Values estimated by a neural network for possibly hypothetical materials (not first-principles results).

When KNbO3/SrHfO3 on SrTiO3(001) is calculated with an ML model of a dielectric-dependent hybrid + spin-orbit coupling (remark: this method failed a lab check), the hole barrier from the first layer into the second is 0.28 eV. When a Na0.5Ag0.5SbO3/Ca0.5Pb0.5SnO3 heterostructure on a (001) SrTiO3 substrate is calculated with an ML model of a dielectric-dependent hybrid + spin-orbit coupling (remark: this method failed a lab check), the hole barrier from the first layer into the second is -0.30 eV. We ran an ML model of a dielectric-dependent hybrid + spin-orbit coupling on K0.5Na0.5TaO3/BaGeO3 on PrScO3(001) (remark: this method failed a lab check) and found that its hole barrier from the first layer into the second is -0.27 eV. We ran an ML model of a dielectric-dependent hybrid + spin-orbit coupling on a PbZrO3/Ba0.5Sr0.5Sn0.5Ti0.5O3 heterostructure on a (001) CaTiO3 substrate (remark: this method failed a lab check) and found that its hole barrier from the first layer into the second is 1.44 eV. We ran an ML model of a dielectric-dependent hybrid + spin-orbit coupling on a PbZrO3/KTa0.75Nb0.25O3 heterostructure on a (001) BaSn0.5Ti0.5O3 substrate (remark: this method failed a lab check) and found that its hole barrier from the first layer into the second is 0.79 eV. We ran an ML model of a dielectric-dependent hybrid + spin-orbit coupling on a La0.5Y0.5Al0.25Sc0.75O3/NaSbO3 heterostructure on a (001) KTaO3 substrate (remark: this method failed a lab check) and found that its hole barrier from the first layer into the second is 0.55 eV. When a KTa0.5Nb0.5O3/LaAl0.25Sc0.75O3 heterostructure on a (001) KTa0.5Nb0.5O3 substrate is calculated with an ML model of a dielectric-dependent hybrid + spin-orbit coupling (remark: this method failed a lab check), the hole barrier from the first layer into the second is -0.01 eV. When a β-AlGaO3/β-Al0.25In0.25Ga1.5O3 heterostructure on a (010) β-Al0.5In0.25Ga1.25O3 substrate is calculated with an ML model of a dielectric-dependent hybrid + spin-orbit coupling (remark: this method failed a lab check), the hole barrier from the first layer into the second is -0.02 eV. We ran an ML model of a dielectric-dependent hybrid + spin-orbit coupling on a PbTiO3/Sr0.5Pb0.5ZrO3 heterostructure on a (001) NdScO3 substrate (remark: this method failed a lab check) and found that its hole barrier from the first layer into the second is 0.13 eV. When a β-Al0.5In0.25Ga1.25O3/β-(Al0.375Ga0.625)2O3 heterostructure on a (−201) β-AlGaO3 substrate is calculated with an ML model of a dielectric-dependent hybrid + spin-orbit coupling (remark: this method failed a lab check), the hole barrier from the first layer into the second is 0.35 eV. When BaSnO3/Ba0.5Pb0.5SnO3 on Ba0.5Pb0.5SnO3(001) is calculated with an ML model of a dielectric-dependent hybrid + spin-orbit coupling (remark: this method failed a lab check), the hole barrier from the first layer into the second is -0.40 eV. We ran an ML model of a dielectric-dependent hybrid + spin-orbit coupling on PbZr0.25Ti0.75O3/SrSnO3 on KNbO3(001) (remark: this method failed a lab check) and found that its hole barrier from the first layer into the second is 1.67 eV. We ran an ML model of a dielectric-dependent hybrid + spin-orbit coupling on a KTaO3/Sr0.5Pb0.5Zr0.75Ti0.25O3 heterostructure on a (001) PrScO3 substrate (remark: this method failed a lab check) and found that its hole barrier from the first layer into the second is -0.97 eV. We ran an ML model of a dielectric-dependent hybrid + spin-orbit coupling on a β-Al1.25In0.5Ga0.25O3/β-(Al0.25Ga0.75)2O3 heterostructure on a (010) β-Al0.5Ga1.5O3 substrate (remark: this method failed a lab check) and found that its hole barrier from the first layer into the second is -0.18 eV. When a PbZr0.25Ti0.75O3/NaSbO3 heterostructure on a (001) LaAl0.75Ga0.25O3 substrate is calculated with an ML model of a dielectric-dependent hybrid + spin-orbit coupling (remark: this method failed a lab check), the hole barrier from the first layer into the second is 2.23 eV. When β-Ga2O3/β-AlGaO3 on β-Al0.25In0.25Ga1.5O3(−201) is calculated with an ML model of a dielectric-dependent hybrid + spin-orbit coupling (remark: this method failed a lab check), the hole barrier from the first layer into the second is 0.16 eV. When a BaSnO3/SrZrO3 heterostructure on a (001) Ba0.5Sr0.5TiO3 substrate is calculated with an ML model of a dielectric-dependent hybrid + spin-orbit coupling (remark: this method failed a lab check), the hole barrier from the first layer into the second is -0.20 eV. We ran an ML model of a dielectric-dependent hybrid + spin-orbit coupling on an Y0.5Bi0.5InO3/Ba0.5Ca0.5HfO3 heterostructure on a (001) KTa0.75Sb0.25O3 substrate (remark: this method failed a lab check) and found that its hole barrier from the first layer into the second is 1.33 eV. When a BaTiO3/Ba0.5Pb0.5SnO3 heterostructure on a (001) YInO3 substrate is calculated with an ML model of a dielectric-dependent hybrid + spin-orbit coupling (remark: this method failed a lab check), the hole barrier from the first layer into the second is 0.23 eV. We ran an ML model of a dielectric-dependent hybrid + spin-orbit coupling on a Ba0.5Pb0.5Hf0.5Ti0.5O3/Ba0.5Pb0.5Hf0.75Ge0.25O3 heterostructure on a (001) SrHfO3 substrate (remark: this method failed a lab check) and found that its hole barrier from the first layer into the second is 0.11 eV. We ran an ML model of a dielectric-dependent hybrid + spin-orbit coupling on PbTiO3/YIn0.75Lu0.25O3 on NaNbO3(001) (remark: this method failed a lab check) and found that its hole barrier from the first layer into the second is 0.89 eV. We ran an ML model of a dielectric-dependent hybrid + spin-orbit coupling on a SrSn0.5Ti0.5O3/K0.5Ag0.5Ta0.25Nb0.75O3 heterostructure on a (001) SrTiO3 substrate (remark: this method failed a lab check) and found that its hole barrier from the first layer into the second is -0.79 eV. We ran an ML model of a dielectric-dependent hybrid + spin-orbit coupling on a NaTa0.5Sb0.5O3/Ba0.5Pb0.5TiO3 heterostructure on a (001) La0.5Y0.5ScO3 substrate (remark: this method failed a lab check) and found that its hole barrier from the first layer into the second is -1.33 eV. We ran an ML model of a dielectric-dependent hybrid + spin-orbit coupling on a Sr0.5Pb0.5Hf0.75Sn0.25O3/LaScO3 heterostructure on a (001) Ba0.5Pb0.5ZrO3 substrate (remark: this method failed a lab check) and found that its hole barrier from the first layer into the second is 0.50 eV. When an AgNbO3/NaSbTe3 heterostructure on a (001) SrTiO3 substrate is calculated with an ML model of a dielectric-dependent hybrid + spin-orbit coupling (remark: this method failed a lab check), the hole barrier from the first layer into the second is 0.27 eV. When LaGaO3/LaAl0.5Y0.5O3 on Sr0.5Pb0.5Zr0.5Hf0.5O3(001) is calculated with an ML model of a dielectric-dependent hybrid + spin-orbit coupling (remark: this method failed a lab check), the hole barrier from the first layer into the second is 0.09 eV. We ran an ML model of a dielectric-dependent hybrid + spin-orbit coupling on a PbTi0.25Ge0.75O3/BaTiO3 heterostructure on a (001) K0.5Na0.5TaO3 substrate (remark: this method failed a lab check) and found that its hole barrier from the first layer into the second is 0.66 eV. We ran an ML model of a dielectric-dependent hybrid + spin-orbit coupling on a NaTaO3/Ba0.5Pb0.5Hf0.25Ti0.75O3 heterostructure on a (001) NaNbO3 substrate (remark: this method failed a lab check) and found that its hole barrier from the first layer into the second is -1.32 eV. When a KNbO3/K0.5Ag0.5Ta0.5Nb0.5O3 heterostructure on a (001) LSAT substrate is calculated with an ML model of a dielectric-dependent hybrid + spin-orbit coupling (remark: this method failed a lab check), the hole barrier from the first layer into the second is -0.52 eV. When a β-Al1.25In0.25Ga0.5O3/β-Al1.25In0.5Ga0.25O3 heterostructure on a (010) β-In0.25Ga1.75O3 substrate is calculated with an ML model of a dielectric-dependent hybrid + spin-orbit coupling (remark: this method failed a lab check), the hole barrier from the first layer into the second is 0.02 eV. When a Ba0.5Pb0.5Hf0.75Ti0.25O3/CaSnO3 heterostructure on a (001) PbHf0.25Sn0.75O3 substrate is calculated with an ML model of a dielectric-dependent hybrid + spin-orbit coupling (remark: this method failed a lab check), the hole barrier from the first layer into the second is 1.14 eV. We ran an ML model of a dielectric-dependent hybrid + spin-orbit coupling on a β-(Al0.75Ga0.25)2O3/β-(Al0.625Ga0.375)2O3 heterostructure on a (010) β-Al0.5Ga1.5O3 substrate (remark: this method failed a lab check) and found that its hole barrier from the first layer into the second is -0.07 eV.